GaFeSn6Pd9Rh9 (Cm); ML-r2SCAN; shear modulus G 53 GPa
KNb0.5Sb0.5O3/Sr0.5Pb0.5Hf0.75Sn0.25O3 on PbSnO3(001); an ML model of a dielectric-dependent hybrid + spin-orbit coupling (remark: this method failed a lab check); conduction band step from KNb0.5Sb0.5O3 to Sr0.5Pb0.5Hf0.75Sn0.25O3 1.08 eV
SnO2 (Pbcn), Y on Sn's site, in the growth that favours it most; ML-r2SCAN with HSE06 band edges (remark: further charges may be stable); ΔHf (EF = E_VBM + Eg/2) 2.22 eV
K3LuP2O8 (Cmce); ML-r2SCAN; low-frequency dielectric constant 9.0
In0.6875Al0.0625Ga0.25As/In0.5Al0.5As0.0625P0.9375 on GaAs(110); ML-HSE06 + spin-orbit coupling (remark: this method failed a lab check); conduction band step from In0.6875Al0.0625Ga0.25As to In0.5Al0.5As0.0625P0.9375 0.52 eV
(0001) Ba3(BO3)2 surface (R-3c), from the bulk band edges; ML-r2SCAN; IP 4.37 eV
AgSbO2 (R-3); ML-HSE06; clamped-ion dielectric permittivity ε(∞) 4.55
Sr10TiAt3N7 (R-3m); ML-HSE06; predicted electronic band gap 2.23 eV
amorphous Te81Sb13Ge6; ML-r2SCAN+D3 (remark: a learned potential made the glass); predicted gap without tail states 0.86 eV
(041) HfTe5 surface (Cmcm); ML-r2SCAN; surface energy per unit area 0.11 J/m2
La7Ni8PtO16(O2)8 (P1); ML-r2SCAN+U; shear modulus G 46.5 GPa
(11-20) Ir3Se8 surface (R-3); ML-r2SCAN; surface energy per unit area 0.78 J/m2
(21-30) HfNiPdAl surface (P6_3mc); ML-r2SCAN; H adsorption energy (r2SCAN) -0.87 eV
(11-20) Sc4Au3Al surface (R-3m); ML-r2SCAN+rVV10; surface energy per unit area 1.46 J/m2
single-layer MoSe2/Ag (110) interface; ML-r2SCAN+rVV10 with HSE06 band edges (remark: this method failed a lab check); electron Schottky barrier 0.44 eV
Ba2Sn3O8 (C2/m), Sn self-interstitial (Sn_{i}); ML-DD-RSH-CAM (remark: further charges may be stable); acceptor level (0/−) above Ev 5.55 eV
(11-24) Ra2ThAu6 surface (P6/mmm); ML-r2SCAN+rVV10; surface energy per unit area 0.86 J/m2
(100) Fe4Ni5 surface (P4/mmm); ML-r2SCAN; work function Φ 4.31 eV
CsRb3Sb3O2F15 (P21/c); ML-r2SCAN; predicted electronic band gap 4.59 eV
Mg8Cd6HgTe6S9 (P-1); ML-r2SCAN+rVV10; electron effective mass m* 0.238 m_0
In0.3125Ga0.6875As0.875Sb0.125/In0.25Al0.75P on AlP(001); ML-HSE06 + spin-orbit coupling (remark: this method failed a lab check); valence band step from In0.25Al0.75P to In0.3125Ga0.6875As0.875Sb0.125 1.38 eV
junction between In0.6875Ga0.3125As0.8125P0.1875 and AlGaP (Al fraction 0.375), coherently strained to (001)-oriented GaAs; ML-HSE06 + spin-orbit coupling (remark: this method failed a lab check); valence band step from Al0.375Ga0.625P to In0.6875Ga0.3125As0.8125P0.1875 0.65 eV
CrIrPt2 (P4/mmm); ML-r2SCAN; compression modulus 259 GPa
(100) K3Os(SO2)(CN)4·H2O surface (P-1), from the bulk band edges; ML-HSE06; IP 5.58 eV